# Predictions of a model fitted to DFT for real and hypothetical materials (not first-principles results)

Crystal	Space group	System	Functional	Remark	Result
two-layer ThS3	-	-	ML-r²SCAN+rVV10	this method failed a lab check	work of adhesion 0.279 J m-2
Mg14MnVO16	Pmmm	-	ML-r²SCAN+U	-	CBM effective mass 0.37 mₑ
Fd-3m Ge(100) on Fm-3m PbPo(100)	-	-	ML-r²SCAN+rVV10 with HSE06 band edges	-	VBO (Ge − PbPo) 0.32 eV
Tl4SeS3Br4	P21/c	-	ML-r²SCAN+rVV10	-	CBM effective mass 1.10 mₑ
Bf-titanium monoboride	-	(111) facet	an ML model of the study of adsorption in HSE06+D4 (starting from r²SCAN's structures)	-	ΔE_ads(CO) at the HSE06-D4 level -2.63 eV
Sn3FeF7	P-3, trigonal	-	ML-r²SCAN+U	-	valence-band hole effective mass 5.6 mₑ
crystalline AgWC2/amorphous HfO2, with 2 O/nm² at the interface	-	-	ML-r²SCAN	a learned potential made the glass	W_sep (unrelaxed) 2.50 J m-2
glassy Ge34Si12Te29Se25 (at.%)	-	-	an ML model of a learned potential	-	mass density 4.58 g/cm3
monolayer α-In2Se3 (octahedral In down) on PtTe2	-	-	ML-r²SCAN+rVV10 with HSE06 band edges	this method failed a lab check	φ_Bn -0.41 eV
Rb2RaCd2O4	F-43m, cubic	-	ML-r²SCAN	-	valence-band hole effective mass 2.77 mₑ
Ag2SiS3(10-1)/SiB3(110) interface	-	-	ML-r²SCAN+rVV10 with HSE06 band edges	-	VBO (Ag2SiS3 − SiB3) -0.42 eV
SrZn4Ge3	P4/mmm, tetragonal	(201) facet	ML-PBEsol	-	E_surf 0.73 J m-2
Hf(0001) on top of hexagonal MoS2(0001)	-	-	ML-r²SCAN+rVV10	this method failed a lab check	interfacial work of separation 2.22 J m-2
Fr10Sr2I5Br9	C2/m, monoclinic	-	ML-r²SCAN+rVV10	without LO-TO splitting	ω_max(Γ) 144 1/cm
Au3SnSb	P2_1/m, monoclinic	-	ML-HSE06	-	estimated E_g 0.00 eV
Ag2AsO4	Fddd, orthorhombic	neutral vacant O site (Va_O), O-rich chemical potentials	ML-r²SCAN	-	defect formation energy 1.31 eV
La2MnAlO6	P2_1/c, monoclinic	temp. 300 K	ML-r²SCAN+U	-	isotopically pure κ_ph 4.4 W/(m·K)
CaPB6	Imma, orthorhombic	-	ML-r²SCAN	-	bulk modulus 156 GPa
ZrC on N-terminated diamond(110)	-	-	ML-r²SCAN with HSE06 band edges	this method failed a lab check	φ_Bn 2.61 eV
BaZnAsF	P4/nmm, tetragonal	Te replacing As (Te_As)	ML-r²SCAN with HSE06 band edges	further charges may be stable	donor level (+/0) above E_v 1.08 eV
Si2GeH4O4	P2/m, monoclinic	-	ML-HSE06	-	electronic contribution to the dielectric constant 2.49
Pt2Si(100) on InGaO3(0001)	-	-	ML-r²SCAN+rVV10 with HSE06 band edges	this method failed a lab check	φ_Bn 0.09 eV
SrHBr(001) on top of ZnAl2S4(100)	-	-	ML-r²SCAN+rVV10	this method failed a lab check	interfacial work of separation 0.26 J m-2
glassy As29Se10S61 (at.%)	-	-	ML-HSE06	a learned potential made the glass	estimated energy gap excluding band tails 2.63 eV